## PrSeCl (space group #62), at 300 K
ML-r²SCAN+rVV10 results
phonon frequency at which cumulative κ_lat reaches 50% of the total: 57 cm^-1

## Ba2Zn2AsPS (space group Cm), at 300 K
ML-r²SCAN results
phonon frequency at which cumulative κ_lat reaches 50% of the total: 38 cm^-1